Ag2 Ba3 O4 [#12], at T = 300 K by ML-r2SCAN+rVV10 -> tunnelling percent of conductivity 11.2
As2 Co2 Cu1 H2 O10 [#2], at T = 300 K by ML-r2SCAN+U -> tunnelling percent of conductivity 6.0
VI$_{2}$·2H$_{2}$O [#2], at T = 300 K by ML-DFT-r2SCAN -> tunnelling percent of conductivity 12.2
As1 In1 O4 [#63], at T = 300 K by ML-DFT-r2SCAN -> tunnelling percent of conductivity 2.2
Bi4Te5O [Cm], at 300 K by ML-r2SCAN+rVV10 -> tunnelling percent of conductivity 15.4
Ca12 Cd5 Se13 Te4 [#56], at T = 300 K by ML-r2SCAN+rVV10 -> tunnelling percent of conductivity 13.2
O5 P1 Ta1 [#33], at T = 300 K by ML-DFT-r2SCAN -> tunnelling percent of conductivity 36.4
Br8 F4 Gd1 Rh3 [#57], at T = 300 K by ML-DFT-r2SCAN -> tunnelling percent of conductivity 11.3
As4 O16 Zn5 [#36], at T = 300 K by ML-r2SCAN+U -> tunnelling percent of conductivity 33.0
RbTiBr3 [C2/m], at 300 K by ML-r2SCAN+U+rVV10 -> tunnelling percent of conductivity 20.0
Cu1 In1 S1 Se1 [#24], at T = 300 K by ML-DFT-r2SCAN -> tunnelling percent of conductivity 1.9
NbO2F [Ima2], at 300 K by ML-DFT-r2SCAN -> tunnelling percent of conductivity 18.0